Output of a DFT surrogate for known or invented materials:

[ML-r2SCAN meta-GGA] MnSrBaF8 [C2/c] (remark: without LO-TO splitting): highest phonon wavenumber at q = 0 (without LO–TO splitting) = 621 cm⁻¹
[ML-r2SCAN+rVV10] bilayer TiBr2 (remark: this method failed a lab check): work of adhesion = 0.201 J/m2
[ML-r2SCAN+rVV10] amorphous silicon zirconium calcium boron oxide (Zr/(Si+Zr+Ca+B) = 0.28, Ca/(Si+Zr+Ca+B) = 0.11, B/(Si+Zr+Ca+B) = 0.08) (remark: a learned potential made the glass): Young's modulus of elasticity = 74 GPa
[ML-r2SCAN meta-GGA] Fe-P-Ti glass (12 at.% P and 12 at.% Ti, balance Fe) (remark: a learned potential made the glass): energy of formation from the elements = -0.11 eV/atom
[ML-r2SCAN+rVV10] RbSrTaS4 [P21/m], (100) surface: ionization potential (IP) = 5.21 eV
[ML-RPBE] Na7Ag3P4(102) slab [P42/mcm]: hydrogen adsorption energy calculated with the RPBE functional = -0.14 eV
[ML-HSE06 hybrid DFT] K2IrMnO6 [Fm-3m]: predicted bandgap energy = 0.45 eV
[ML-r2SCAN meta-GGA] PtFe3(111) slab [P4/mmm]: work function = 4.57 eV
[ML-r2SCAN with hybrid band edges] GaP–a-B2O3 interface (remark: a learned potential made the glass; this method failed a lab check): conduction band offset Ec(B2O3) − Ec(GaP) = 3.85 eV
[ML-HSE06 hybrid DFT] LiPO3 [Pnna]: total (electronic + ionic) dielectric constant = 5.49
[ML-r2SCAN meta-GGA] amorphous SiO2/HfO2 gate stack with 75% Zr–25% Rb oxide dipole layer (remark: a learned potential made the glass; this method failed a lab check; the HfO2 is largely crystalline): threshold voltage shift = -0.674 V
[ML-r2SCAN+rVV10] TcReSe2Te2(01-1) slab [P-1]: surface energy = 0.39 J/m2
[ML-r2SCAN meta-GGA] NbY3O7(011) slab [P-1], from the bulk band edges: ionization potential (IP) = 6.65 eV
[ML-r2SCAN meta-GGA] VLiTe2 [P-3m1]: plasma frequency = 1.09 eV
[ML-r2SCAN+rVV10] SrGa4O7(001)/ScAl3(111) interface (remark: this method failed a lab check): interfacial work of separation = 2.08 J/m2
[ML-HSE06 hybrid DFT] Mg3PtO8Al2 [C2/m]: high-frequency dielectric constant ε∞ = 3.50
[ML-r2SCAN+rVV10] Li(100)/SiC(110) (F-43m) interface (remark: this method failed a lab check): interfacial work of separation = 2.30 J/m2
[ML-HSE06 hybrid DFT] FeYF6 [R-3], (11-20) surface, from the bulk band edges: ionization potential (IP) = 11.45 eV
[ML-r2SCAN+rVV10] PtSi(101)/rhombohedral Al2O3(01-12) interface (remark: this method failed a lab check): interfacial work of separation = 1.17 J/m2
[ML-r2SCAN meta-GGA] AuCu2Zn5Mn3 [P3m1]: predicted bandgap energy = 0.00 eV
[ML-r2SCAN meta-GGA] Ir14Ag9Fe3In2Gd8 [I4/mmm]: bulk modulus K = 140 GPa
[ML-r2SCAN+rVV10] MoB(001)/SrTiN2(001) interface (remark: this method failed a lab check): interfacial work of separation = 1.19 J/m2
[ML-r2SCAN+rVV10] amorphous LaHfON (25.3 at.% La, 16.2 at.% Hf, 34.5 at.% O and 24 at.% N) (remark: a learned potential made the glass): density = 7.41 g/cc
[ML-PBE0] Ti15SrO31 [P1]: total (electronic + ionic) dielectric constant = 47.9
[ML-HSE06 hybrid DFT] Ga3AlP4 [I-42m], (001) surface, from the bulk band edges: ionization potential (IP) = 5.43 eV
[an ML model of a dielectric-dependent hybrid+SOC] junction between BaTiO3 and K0.5Ag0.5NbO3, pseudomorphic on Sr0.5Pb0.5Sn0.75Ti0.25O3(001) (remark: this method failed a lab check): valence band offset Ev(BaTiO3) − Ev(K0.5Ag0.5NbO3) = -0.09 eV
[ML-r2SCAN with HSE06 band edges] InHg2CuS4 [Pmn21], H interstitial defect, at the allowed chemical potentials that minimize its formation energy (remark: further charges may be stable): formation energy (EF = Eg/2) = 0.82 eV
[ML-r2SCAN+rVV10] amorphous titanium lead oxide (Pb/(Ti+Pb) = 0.48) (remark: a learned potential made the glass): energy of formation from the elements = -2.55 eV/atom
[ML-r2SCAN meta-GGA] La6Zn23O [Fm-3m], La and Zn on each other's sites, charge: 0: defect formation energy E_form of a closely spaced antisite pair = 3.08 eV
[ML-HSE06+SOC] junction between Al0.8125Ga0.1875As and In0.125Al0.875As0.125Sb0.875, pseudomorphic on Al0.75Ga0.25Sb(001) (remark: this method failed a lab check): conduction band offset Ec(In0.125Al0.875As0.125Sb0.875) − Ec(Al0.8125Ga0.1875As) = 0.72 eV
[ML-r2SCAN meta-GGA] Sc4As3Se [P4/mmm]: shear modulus G = 62 GPa
[ML-r2SCAN+rVV10] AlSe homobilayer (remark: this method failed a lab check): work of adhesion = 0.224 J/m2